Surrogate-model predictions

crystal  method  remark  result
Cu<sub>2</sub>CdSnS<sub>4</sub> (001)/cubic CdSe (100)  estimated r2SCAN+rVV10  -  work of separation (WoS) 0.39 J/m²
Ir<sub>2</sub>Si (100)/MoC (10-11)  estimated r2SCAN+rVV10  -  work of separation (WoS) 5.13 J/m²
P-6m2 NbN(10-11) on R-3 Mo3Te4(11-20)  estimated r2SCAN+rVV10  -  work of separation (WoS) 1.69 J/m²
Al (111)/TaN (10−10) (tungsten carbide type) interface  estimated r2SCAN+rVV10  this method has passed no lab check, and failed one on pairs that react  interfacial cleavage energy 1.79 J/m²
hexagonal La (0001)/LiPd (0001)  estimated r2SCAN+rVV10  -  work of separation (WoS) 3.32 J/m²
SrAl<sub>4</sub>O<sub>7</sub> (100)/SrF<sub>2</sub> (111)  estimated r2SCAN+rVV10  -  work of separation (WoS) 0.82 J/m²
P63/m Ba4Ta2O9(0001) on P63mc GaN(10-10)  estimated r2SCAN+rVV10  -  work of separation (WoS) 0.94 J/m²
TaB (010)/CaCN<sub>2</sub> (11-20)  estimated r2SCAN+rVV10  this method failed a lab check: work of separation  work of separation (WoS) 1.77 J/m²
Zr (0001)/Na (100)  estimated r2SCAN+rVV10  -  work of separation (WoS) 1.15 J/m²
Mo (111)/Ru (0001)  estimated r2SCAN+rVV10  -  work of separation (WoS) 4.94 J/m²
Tm (10-10)/MoP<sub>2</sub> (010)  estimated r2SCAN+rVV10  -  work of separation (WoS) 3.47 J/m²
Ga (100)/hexagonal ZnS (0001)A  estimated r2SCAN+rVV10  this method failed a lab check: work of separation  work of separation (WoS) 0.93 J/m²
SnF<sub>4</sub> (001)/SnSe (010) [Cmcm]  estimated r2SCAN+rVV10  -  work of separation (WoS) 0.3 J/m²
MnAs (10-11)/Cr<sub>2</sub>AlC (0001)  estimated r2SCAN+rVV10  -  work of separation (WoS) 3.64 J/m²
I4/mmm Gd2BiO2(001) on P4/mmm FePt(100)  estimated r2SCAN+rVV10  -  work of separation (WoS) 3.31 J/m²
Pd<sub>2</sub>B (010)/MnPt (110)  estimated r2SCAN+rVV10  -  work of separation (WoS) 3.03 J/m²